These calculated values have been blurred a little, so none is exact.

The hole barrier from the lower sheet into the upper that approximate r²SCAN+rVV10 with HSE06 band edges assigns to HfSe3/MoS2 bilayer (remark: this method failed a lab check: barrier for holes) is -0.55 eV.
Method: approximate DFT (r2SCAN); property: lowest energy found relative to the nearest pair (charge 0, 5.68 Å apart); structure: the P–B complex (P_Ge–B_Ge) in germanium (Ge); value: about 0.08 eV.
Result for the S–Mg complex (S_O–Mg_Zn) in zinc(II) oxide (ZnO), approximate hybrid DFT (HSE06) level, metastable transition level above valence band (+2/+1): about 0.19 eV.
The approximate r²SCAN+rVV10 with HSE06 band edges prediction for the hole barrier of an α-Al (111)/trigonal HfSe2 (0001) Schottky contact (remark: this method failed a lab check: a barrier's change between two metals on one substrate) is about 0.5 eV.
For selenium occupying Ge or Si lattice sites at the interface of Si0.5Ge0.5 on (110)-oriented silicon (1.19 × 10¹⁴ atoms per square centimeter) (remark: the alloy is an ordered stand-in), the segregation energy (from the interior of Si) expected from approximate DFT (r2SCAN) is 0.0 eV.
For the shift of the electron barrier of the B-for-Ge substitution at plane 4, site 4 (1 Ge + 3 Si coordination) in a-Ti0.33(Si,Ge)0.67-on-Si0.5Ge0.5 contact sample 2, approximate r²SCAN (VASP, relaxed) yields about 0.58 eV.
The table lists the approximate hybrid DFT (HSE06) transition level below conduction band (+4/+2) for the vacancy–C complex (V_N–C_Ga) in gallium(III) nitride (GaN) (remark: C_Ga–v_N can rearrange into a lower defect) as 3.06 eV.
The table lists the approximate hybrid DFT (HSE06) binding energy (positive if they attract) (between neutral defects) for the vacancy–vacancy complex (V_Zn–V_Zn) in zinc telluride (ZnTe) (remark: the host may rearrange around v_Zn–v_Zn(0); v_Zn–v_Zn can rearrange into a lower defect) as about 1.10 eV.
Approximate DFT (r2SCAN) | the B–Al complex (B_N–Al_B) in h-boron nitride | binding energy (positive if they attract) (Al_B(0) + B_N(0) → Al_B–B_N(0)) | about 0.77 eV
When Pt in Ni at 550 K is treated with approximate DFT (r2SCAN), the segregation energy at the deepest site is -0.9 eV.
At the approximate hybrid DFT (HSE06) level, the binding energy (positive if they attract) (between neutral defects) for N on O's site next to Sc on Hf's site in HfZrO4 (Pc, an ordered alloy) is about 2.0 eV.
System: the Ge–vacancy pair moving on the Co sublattice in fluorite-type cobalt disilicide (remark: In r2SCAN the search met a form with two or more host atoms on other elements' sites, 1.7 eV under the path's top); functional: approximate DFT (r2SCAN); migration barrier (in all three dimensions): 2.76 eV.
Approximate hybrid DFT (HSE06) binding energy (positive if they attract) (between neutral defects) for the Sc–Cl complex (Sc_Si–Cl_C) in 4H-carborundum: 3.4 eV.
The approximate DFT (r2SCAN) upper bound on the migration barrier (in all three dimensions) for Cu hopping between interstitial positions in orthorhombic yttrium trifluoride (1+ charge state) is about 0.93 eV.
Approximate r²SCAN+rVV10 with HSE06 band edges predicts the conduction offset (film less substrate) for perovskite YCrO3 (100) on SiC (110) [F-43m] to be about 0.2 eV.
